The numbers that follow are not calculations or measurements: all are machine-learned estimates of what the specified method would give. Some random noise has been added.

With the ML-DFT (r2SCAN) functional, the work of separation after relaxation for rutile-structured magnesium fluoride (110) covered first with 13.3 atoms/nm² of C and then with lead(111) (remark: not checked against measurements) works out to 0.03 J m-2.
What does ML-r2SCAN+rVV10 give for the relaxed separation work (lower of the values for leaving the impurity on the film or on the substrate) of cobalt(0001) in contact with X2 oxyorthosilicate-structured yttrium orthosilicate (-111) across an interface containing 11.9 atoms/nm² of Cl (remark: this method failed a lab check: a work of adhesion's change between two substrates)? 0.7 J m-2.
For the zinc(0001)/CrB-structured tantalum monoboride (111) stack with Si at an areal density of 8.6 nm^-2 between the layers (remark: this method has passed no lab check, and failed one on pairs that react), ML-r2SCAN+rVV10 gives the relaxed separation work as about 1.1 J m-2.
In the case of silver(001) in contact with ζ-Fe2N-structured dimolybdenum carbide (111) across an interface containing B at a dose of 4.1e14 cm^-2 (remark: this method has passed no lab check, and failed one on pairs that react), the relaxed adhesion energy (work per area to split the interface, minimized over which surface keeps the impurity) from ML-r2SCAN+rVV10 is 2.15 J m-2.
The predicted work of separation after relaxation for the copper(111)/Fe2P-structured palladium silicide (10-11) boundary decorated with O at 5.9 atoms per nm² (remark: this method has passed no lab check, and failed one on pairs that react), using ML-r2SCAN+rVV10, is 1.91 J m-2.
Result for an overlayer of ruthenium(0001) on Si-terminated X1 oxyorthosilicate-structured lanthanum oxyorthosilicate (010) with a sheet density of 8.1e14 O atoms per cm² at the buried interface (remark: this method failed a lab check: a work of adhesion's change between two substrates), ML-r2SCAN+rVV10 level, film-substrate work of separation (including relaxation, with the impurity remaining on the surface where it is more stable): 0.8 J m-2.
Estimated film-substrate work of separation (including relaxation, with the impurity remaining on the surface where it is more stable) for AgMg(110) bonded to rutile-structured iridium oxide (100) with a sheet density of 5.9e14 S atoms per cm² in between (remark: this method has passed no lab check, and failed one on pairs that react) (ML-r2SCAN+rVV10): 2.4 J m-2.
Here the relaxed interfacial work of separation for a layer of gold(111) on a substrate of Mo-terminated rhombohedral MoB2-structured molybdenum diboride (0001) with 1 ML of S sandwiched between them (remark: not checked against measurements) is given by ML-DFT (r2SCAN) as about 0.1 J m-2.
We report the ML-r2SCAN+rVV10 separation energy per unit area (after relaxation, impurity kept on the side that minimizes the energy) for the titanium nitride (001)/monazite-structured lanthanum phosphate (010) junction incorporating Ti at an areal density of 10.4 nm^-2 (remark: this method failed a lab check: a work of adhesion's change between two substrates) as 1.1 J m-2.
For an overlayer of AgMg(110) on Si-terminated 312 MAX-structured titanium silicon carbide (0001) with 6.7 B atoms per square nanometre at the buried interface (remark: not checked against measurements), the interfacial work of separation (both surfaces relaxed, impurity retained by the one that binds it more strongly) at the ML-DFT (r2SCAN) level of theory is 1.7 J m-2.
Result for tungsten(110) on andalusite-structured Al2SiO5(001) with S at 9.8 atoms per nm² trapped beneath the film (remark: not checked against measurements), ML-DFT (r2SCAN) level, interfacial work of separation: 0.2 J m-2.
In ML-DFT (r2SCAN), the relaxed work of adhesion associated with tin(100) on litharge-structured tin monoxide (001) with 7.0 atoms of F per square nanometre trapped beneath the film (remark: not checked against measurements) is 0.26 J m-2.
For CuPd(110) on rutile-structured iridium oxide (100) with 0.46 ML of Zr between them (remark: not checked against measurements), the relaxed film-substrate work of separation expected from ML-DFT (r2SCAN) is 1.28 J m-2.
If ML-r2SCAN+rVV10 is used for gold(111)/B-type pentoxide-structured niobium pentoxide (111) with a sheet density of 1.3e15 Cl atoms per cm² between film and substrate (remark: this method failed a lab check: a work of adhesion's change between two substrates), the resulting relaxed work of adhesion is 0.61 J m-2.
ML-DFT (r2SCAN) | indium(101)/fluorite-structured barium fluoride (111) with 6.1 C atoms per square nanometre between film and substrate (remark: not checked against measurements) | impurity-modified work of separation | about 0.2 J m-2
In ML-DFT (r2SCAN), the work of separation (relaxed separated slabs minus the joined interface, per unit area, with the impurity on its preferred side) associated with tungsten(110) in contact with B-type pentoxide-structured niobium pentoxide (110) across an interface containing S at a coverage of 0.35 ML (remark: not checked against measurements) is about 0.4 J m-2.
Modelling nickel monoaluminide (110) on tantalum nitride (110) (rock salt type) with Cl at 0.21 monolayer coverage where the two meet (remark: this method has passed no lab check, and failed one on pairs that react) with ML-r2SCAN+rVV10, one finds that the relaxed separation work (lower of the values for leaving the impurity on the film or on the substrate) is 0.30 J m-2.
